Values estimated by a neural network for materials that may not exist

We ran ML-r2SCAN+rVV10 on Br6 Cs1 Ge1 Sc1 in P312 and found that its electron effective mass m* is 15.9 m_0.
We ran ML-DFT-r2SCAN on amorphous HfO2 with an AuCu overlayer (remark: a learned potential made the glass; this method failed a lab check) and found that its gate electrode EWF is 4.43 eV.
When Cd1 Cu3 F12 V2(0 1 0) in Cmm2 is calculated with ML-r2SCAN+U, the VBM depth below vacuum is 5.95 eV.
When Ir1 O14 Pd6 Y3 in I41/a is calculated with ML-DFT-r2SCAN, the average linear thermal expansion coefficient at 300 K is 7.0 10⁻⁶/K.
We ran ML-DFT-r2SCAN on a TiSi contact on AlN (000-1) and found that its areal energy density of the interface is 2.26 J/m^2.
We ran ML-DFT-r2SCAN on the neutral Pd vacancy (VPd) in Fe5 Pd6 Pt1 in Immm (Pd-rich) and found that its formation energy E_f is 1.67 eV.
We ran ML-DFT-r2SCAN on the interchange of one Ni atom and one Rh atom in Ni1 Rh4 Ru1 in Pmmm (charge: 0) and found that its formation energy of a pair of neighbouring anti-site defects is -0.21 eV.
We ran ML-DFT-r2SCAN on non-crystalline TiAlZr (atomic ratio Ti:Al:Zr = 64:23:13) (remark: a learned potential made the glass) and found that its formation energy per atom is -0.09 eV per atom.